Estimates from a network trained on simulations (not first-principles results).

Crystal	Symmetry	Method	Volume dependence of the magnetic moment, ∂ln m/∂ln V
Mn2Ru3Ga	Cmmm, No. 65	ML-r2SCAN	1.0
MnAl8V7Cu8F48	P-1, No. 2	ML-r2SCAN+U	0.0